Within ML-r²SCAN, orthorhombic Ti2Pd3Mg2 in Cmcm is found to have an unscreened Drude ħω_p of 2.86 eV.